# Surrogate-model predictions for possibly hypothetical materials (not first-principles results)

According to an ML model of a learned potential, a-Se<sub>62</sub>S<sub>23</sub>Ge<sub>15</sub> has a density of 3.53 g/cm³.

According to an ML model of a learned potential, a-Si<sub>0.62</sub>Al<sub>0.2</sub>Y<sub>0.18</sub>ON<sub>0.54</sub> has a density of 3.24 g/cm³.

At the ML model of a learned potential level, a-Si<sub>0.76</sub>Sc<sub>0.24</sub>ON<sub>0.59</sub> shows a density of 2.88 g/cm³.

According to an ML model of a learned potential, amorphous Si48La31Mg21 oxynitride with 34% N has a density of 4.25 g/cm³.

According to an ML model of a learned potential, a-S<sub>33</sub>Si<sub>24</sub>Se<sub>23</sub>Ge<sub>20</sub> has a density of 2.81 g/cm³.

According to an ML model of a learned potential, a-Se<sub>65</sub>Sb<sub>31</sub>As<sub>4</sub> has a density of 5.09 g/cm³.

At the ML model of a learned potential level, a-Si<sub>65</sub>Te<sub>21</sub>Ga<sub>14</sub> shows a density of 4.16 g/cm³.

According to an ML model of a learned potential, amorphous Ga25Si25Sb21S29 has a density of 4.05 g/cm³.

At the ML model of a learned potential level, a-Mg<sub>0.39</sub>Si<sub>0.31</sub>Sr<sub>0.3</sub>O<sub>0.95</sub>N<sub>0.24</sub> shows a density of 3.46 g/cm³.

At the ML model of a learned potential level, amorphous As83Ta17 oxide shows a density of 4.27 g/cm³.

According to an ML model of a learned potential, a-Ta<sub>2</sub>O<sub>5</sub>-Y<sub>2</sub>O<sub>3</sub>-SiO<sub>2</sub> (molar ratio 62:23.1:14.8) has a density of 6.09 g/cm³.

At the ML model of a learned potential level, a-Se<sub>70</sub>As<sub>11</sub>Ge<sub>10</sub>Si<sub>9</sub> shows a density of 3.75 g/cm³.